Estimates, from a fitted model

For comparison, Ca4Sb2O9 has an ML-estimated melting point of 2391 K. In the case of Cs0.8K0.2Cl, the room-temperature ML-estimated melting point is 917 K. As a reference point, CsAsO(OH)4 has an ML-estimated fusion temperature of 680 K.